Machine-learning estimates, not calculations

Crystal, System, Theory, Pair binding energy (positive if bound) for K_Zr′ + Sr_Zr^{×} ⇌ (K_Zr-Sr_Zr)′ [eV]
monoclinic ZrO2, Sr-for-Zr substitution complexed with a K-for-Zr substitution, estimated HSE06, 1.63